Neural-network predictions for possibly hypothetical materials (not first-principles results):

## Rb2RuCl4F2 (space group C2/m, No. 12)
ML-r2SCAN+rVV10 shifted to the HSE06 gap results
direct optical absorption coefficient α at λ = 589 nm: 0.0 per μm

## Rb2Zn2Po2S (space group C2/m)
ML-r2SCAN+rVV10 shifted to the HSE06 gap results
direct optical absorption coefficient α at λ = 589 nm: 2.3 per μm

## bismuth zirconium oxide (Bi2Zr4O11) (space group C2/m, No. 12)
ML-r2SCAN shifted to the HSE06 gap results
direct optical absorption coefficient α at λ = 589 nm: 0.0 per μm

## RbTh2SbP2Se10 (space group Pca21, No. 29)
ML-r2SCAN+rVV10 shifted to the HSE06 gap results
direct optical absorption coefficient α at λ = 589 nm: 0.0 per μm

## zinc scandium tungsten oxide (Zn2ScWO6) (space group P21/c, No. 14)
ML-r2SCAN+U shifted to the HSE06 gap results
direct optical absorption coefficient α at λ = 589 nm: 3.9 per μm

## intermetallic Hf2Pd2AlBi (space group I-42d, No. 122)
ML-r2SCAN shifted to the HSE06 gap results
direct optical absorption coefficient α at λ = 589 nm: 47.9 per μm

## RbLiCdH4 (space group P63)
ML-r2SCAN shifted to the HSE06 gap results
direct optical absorption coefficient α at λ = 589 nm: 0.0 per μm

## BaV2TeO8 (space group C2/m, No. 12)
ML-r2SCAN shifted to the HSE06 gap results
direct optical absorption coefficient α at λ = 589 nm: 0.0 per μm